Calculated results with some random noise added

At the approximate HSE06 level, Mg on Si's site next to a vacancy of C in 4H-SiC in P63mc shows a complex binding energy (isolated defects minus complex) for (Mg_Si-V_C)[2-] formed from Mg_Si[2-] + V_C[0] of 1.56 eV.
At the approximate HSE06 level, a pair made of Y substituting for Hf and Y substituting for Hf in polar orthorhombic hafnium oxide in Pca2_1 shows a complex binding energy (isolated defects minus complex) for (Y_Hf-Y_Hf)[0] formed from Y_Hf[0] + Y_Hf[0] of 0.21 eV.